Learned estimates of DFT results (not simulated directly):

amorphous Ti64As36 oxide by an ML model of a learned potential => mass density ρm 4.0 g/cm^3
melt-quenched amorphous La0.42Si0.34Ta0.24O0.975N0.623 by an ML model of a learned potential => mass density ρm 5.9 g/cm^3
amorphous Al68Si32 oxynitride with 35% N by an ML model of a learned potential => mass density ρm 2.9 g/cm^3
melt-quenched amorphous 62.6Al2O3-24.3Sc2O3-13.1SiO2 (mol%) by an ML model of a learned potential => mass density ρm 3.1 g/cm^3
melt-quenched amorphous As36Sb8S43Te13 by an ML model of a learned potential => mass density ρm 3.9 g/cm^3
melt-quenched amorphous As33Te50Se17 by an ML model of a learned potential => mass density ρm 5.2 g/cm^3
melt-quenched amorphous Sb25S62Te13 by an ML model of a learned potential => mass density ρm 4.0 g/cm^3
melt-quenched amorphous 43.8Al2O3-31.2SiO2-12.5La2O3-12.5MgO (mol%) by an ML model of a learned potential => mass density ρm 3.5 g/cm^3
melt-quenched amorphous 66.3GeO2-25.9CaO-3.6Y2O3-4.1TiO2 (mol%) by an ML model of a learned potential => mass density ρm 3.7 g/cm^3
melt-quenched amorphous Mg0.58Al0.32Sr0.1O0.617N0.362 by an ML model of a learned potential => mass density ρm 3.2 g/cm^3
melt-quenched amorphous Si0.94Al0.06O1.457N0.342 by an ML model of a learned potential => mass density ρm 2.4 g/cm^3
melt-quenched amorphous As36Ge10Se30Te24 by an ML model of a learned potential => mass density ρm 4.6 g/cm^3
melt-quenched amorphous 72.4Al2O3-27.6SiO2 (mol%) by an ML model of a learned potential => mass density ρm 2.8 g/cm^3
melt-quenched amorphous 65.1TeO2-10.2Al2O3-10.2Sc2O3-14.5TiO2 (mol%) by an ML model of a learned potential => mass density ρm 4.3 g/cm^3
amorphous Sb15Si9S76 by an ML model of a learned potential => mass density ρm 2.7 g/cm^3
melt-quenched amorphous Si0.84La0.12Sr0.04O1.072N0.552 by an ML model of a learned potential => mass density ρm 3.2 g/cm^3